Estimates for ideal, clean interfaces

- Im-3m Cs(100) on Cmcm ZrSi(010): ML-predicted r2SCAN+rVV10 separation work 0.77 J/m2
- film of Pnma LaRhO₃(001) on Pm3̄m SrTiO₃(110): ML-predicted r2SCAN+rVV10 separation work 3.09 J/m2
- film of Pm3̄m ScPt(110) on P4̄m2 AlInAs₂(112) [zincblende (110)]: ML-predicted r2SCAN+rVV10 (remark: this method failed a lab check: work of separation) separation work 1.84 J/m2
- film of P6₃22 Ni₃N(101̄1) on Pm3̄m TiTc(110): ML-predicted r2SCAN+rVV10 separation work 4.43 J/m2
- Rh(001)/rock salt-structured ZrC(001): ML-predicted r2SCAN+rVV10 (remark: this method has passed no lab check, and failed one on pairs that react) ideal work of separation (W_sep) 3.72 J/m2
- film of Fm3̄m K₂O(111) on F4̄3m AlP(110): ML-predicted r2SCAN+rVV10 separation work 0.39 J/m2
- film of P2₁/c MoO₂(101̄) on Fm3̄m Pd(110): ML-predicted r2SCAN+rVV10 separation work 1.76 J/m2
- film of Pnma Ir₂Si(100) on R3̄m LiPb(112̄0): ML-predicted r2SCAN+rVV10 separation work 2.78 J/m2
- film of P3̄m1 Ta₂C(0001) on R3̄m GaGeTe(0001): ML-predicted r2SCAN+rVV10 (remark: this method failed a lab check: work of separation) separation work 1.34 J/m2
- Pm-3m Ni3Si(110) on I4/mcm W5Si3(110): ML-predicted r2SCAN+rVV10 separation work 5.55 J/m2
- CuPd(110)/fluorite-structured BaF₂(110): ML-predicted r2SCAN+rVV10 (remark: this method failed a lab check: a work of adhesion's change between two substrates) ideal work of separation (W_sep) 0.49 J/m2
- film of P6₃/mmc Ti(0001) on I4₁/amd BaCu₂O₂(112): ML-predicted r2SCAN+rVV10 (remark: this method failed a lab check: work of separation) separation work 3.98 J/m2